Values estimated by a neural network for real and hypothetical materials (not first-principles results).

We ran ML-DFT-r2SCAN on the Pt–Ba antisite pair in Ba$_4$PtAg [C2/c, #15] (charge: 0) and found that its formation energy of a close antisite pair is 2.95 eV.
When the Ca–O antisite pair in B2 OCa (charge: 0) is calculated with ML-DFT-r2SCAN, the formation energy of a close antisite pair is 9.88 eV.
We ran ML-DFT-r2SCAN on the Cd–Al antisite pair in CdAl [P6$_3$/mmc, #194] (charge: 0) and found that its formation energy of a close antisite pair is 0.33 eV.
We ran ML-DFT-r2SCAN on the Al–La antisite pair in La$_2$AlPt [P4/mmm, #123] (charge: 0) and found that its formation energy of a close antisite pair is 1.92 eV.